monoclinic Ba₄Au₂AsP [No. 10]; ML-r2SCAN+rVV10; hole mass: 2.35 m_e
Zr8Ta12Sb4MoO55 [Cm]; ML-DFT-r2SCAN; hole mass: 12.6 m_e
rhombohedral Ca₉As₄S₁₅ [No. 160]; ML-r2SCAN+rVV10; hole mass: 2.27 m_e
GaPSSe3 [P1]; ML-r2SCAN+rVV10; hole mass: 0.86 m_e
tetragonal Li₂MgCdBi₂ [No. 115]; ML-r2SCAN+rVV10; hole mass: 0.289 m_e
orthorhombic Rb₂BaCdSb₂ [No. 26]; ML-r2SCAN+rVV10; hole mass: 0.60 m_e
tetragonal Fr₂PbF₂Cl₂ [No. 139]; ML-r2SCAN+rVV10; hole mass: 0.69 m_e
monoclinic C₁₄F₁₄CdN₄In₂ [No. 14]; ML-r2SCAN+rVV10; hole mass: 7.0 m_e
orthorhombic CsNb₄I₁₁ [No. 51]; ML-r2SCAN+rVV10; hole mass: 3.18 m_e
cubic InVF₆ [No. 225]; ML-r2SCAN+U; hole mass: 15.8 m_e
rhombohedral KRb₃Cd₂Sn₂Cl₁₂ [No. 146]; ML-r2SCAN+rVV10; hole mass: 0.95 m_e
monoclinic RbO₂H₂F [No. 10]; ML-DFT-r2SCAN; hole mass: 17.0 m_e
rhombohedral Ca₂Sn₃TeP₄₂ [No. 166]; ML-DFT-r2SCAN; hole mass: 1.54 m_e
K2Rb7Zn3H15 [Pnnm]; ML-DFT-r2SCAN; hole mass: 3.19 m_e
monoclinic La₈Y₄Ti₆Nb₆S₄₅ [No. 15]; ML-DFT-r2SCAN; hole mass: 2.02 m_e
orthorhombic In₂SnS₄ [No. 63]; ML-DFT-r2SCAN; hole mass: 0.59 m_e